Neural-network predictions for possibly hypothetical materials (not calculations)

Within ML-r²SCAN, a (010) slab of AlMgCaPN4 (Pc) is found to have an IP of 3.92 eV.
Within ML-r²SCAN, a (11-20) slab of Zn2Ge3Te5 (R3m) is found to have an IP of 5.06 eV.
The (130) surface of CsInAs4 (C2) was studied in ML-r2SCAN+rVV10, where its IP equals 3.93 eV.
A (0001) slab of ErI2 (P6_3/mmc) was studied in ML-r2SCAN+rVV10 (remark: 4f levels left out), where its IP equals 3.92 eV.
A (10-10) slab of SnS3 (P-3) was studied in ML-r2SCAN+rVV10, where its IP equals 5.72 eV.
The (10-11) surface of Cu2MnPS4 (R3) was studied in ML-r²SCAN, where its IP equals 5.39 eV.
Within ML-r²SCAN, a (100) slab of Ag3NO3Se (P2_13) is found to have an IP of 5.84 eV.
Within ML-r2SCAN+rVV10, a (11-20) slab of TlSc7Te7H3Br11 (R3m) is found to have an IP of 5.37 eV.
The (001) surface of Cd3BeSe4 (I-42m) was studied in ML-r²SCAN, where its IP equals 5.70 eV.
A (001) slab of AlSeI (P2_1/m) was studied in ML-r²SCAN, where its IP equals 6.06 eV.
Within ML-r²SCAN, the (010) surface of TlSr2I4Cl (P21/c) is found to have an IP of 6.38 eV.
Within ML-r²SCAN, the (101) surface of Zn2Ge3Ta2O13 (P-1) is found to have an IP of 7.47 eV.
A (10-2) slab of C16H20O2P2 (P2_1/c) was studied in ML-r2SCAN+rVV10, where its IP equals 5.32 eV.
The (001) surface of Ag2MgGeSe4 (I-42m) was studied in ML-r2SCAN+rVV10, where its IP equals 5.28 eV.
A (02-21) slab of InAt (R32) was studied in ML-r2SCAN+rVV10, where its IP equals 4.84 eV.
Within ML-r²SCAN, a (30-1) slab of KAcC2O6 (C2/c) is found to have an IP of 5.90 eV.
A (100) slab of CuSr10Sb2O16 (Pmmn) was studied in ML-r2SCAN+rVV10, where its IP equals 3.77 eV.
Within ML-r2SCAN+rVV10, a (100) slab of Se2F4 (P2_1/c) is found to have an IP of 6.92 eV.
Within ML-r²SCAN, a (100) slab of GeSe (Pnnm) is found to have an IP of 4.94 eV.
A (011) slab of SbVO4 (P2_1/c) was studied in ML-r²SCAN, where its IP equals 5.59 eV.
A (110) slab of GaNaF4 (P4/mmm) was studied in ML-r²SCAN, where its IP equals 9.17 eV.
A (02-21) slab of Ga5Y9S21 (R3) was studied in ML-r2SCAN+rVV10, where its IP equals 5.80 eV.
Within ML-r²SCAN, a (112) slab of PbCaCs2O4 (I-4) is found to have an IP of 3.99 eV.
The (001) surface of CsCu3TiSe4 (P2) was studied in ML-r²SCAN, where its IP equals 2.25 eV.
Within ML-r²SCAN, a (100) slab of Ga2HgSiN4 (I-4) is found to have an IP of 5.60 eV.
A (60-1) slab of Ga2SrSe4 (C2/m) was studied in ML-r2SCAN+rVV10, where its IP equals 5.73 eV.
A (11-20) slab of Sr6N2Te3 (R-3c) was studied in ML-r2SCAN+rVV10, where its IP equals 3.81 eV.
Within ML-r2SCAN+rVV10, a (111) slab of Mg3Sb2 (Ia-3) is found to have an IP of 4.54 eV.
Within ML-r2SCAN+rVV10, a (100) slab of HfEr2Se5 (C2/m) (remark: 4f levels left out) is found to have an IP of 5.98 eV.
Within ML-r²SCAN, a (0001) slab of Cd2BaCl6 (P-31m) is found to have an IP of 7.56 eV.
Within ML-r²SCAN, a (11-2) slab of Li6HoB3O9 (P2_1/c) (remark: 4f levels left out) is found to have an IP of 5.36 eV.
Within ML-r2SCAN+rVV10, a (001) slab of AgGa8LaTe2Se9 (P-1) is found to have an IP of 5.39 eV.